Surrogate-model predictions

## hexagonal Ti2AlN(0001) grown on hexagonal Co(0001)
ML-predicted r2SCAN+rVV10 results
work of interfacial separation: 5.28 J m⁻²

## hexagonal Ta3AlC2(0001) grown on cubic YIr2(111)
ML-predicted r2SCAN+rVV10 results
work of interfacial separation: 4.55 J m⁻²